crystalline Re/a-HfSiO$_{4}$ interface | ML-r2SCAN (remark: a learned potential made the glass) | unrelaxed work of separation: 1.24 J m⁻²
W$_{3}$Al/a-Al$_{2}$O$_{3}$ interface | ML-r2SCAN (remark: a learned potential made the glass) | unrelaxed work of separation: 2.00 J m⁻²
Pt$_{3}$Mg/a-HfO$_{2}$ interface | ML-r2SCAN (remark: a learned potential made the glass) | unrelaxed work of separation: 2.36 J m⁻²
crystalline Ta$_{3}$Pt/a-HfO$_{2}$ interface, with 7 interfacial O atoms per nm² | ML-r2SCAN (remark: a learned potential made the glass) | unrelaxed work of separation: 3.08 J m⁻²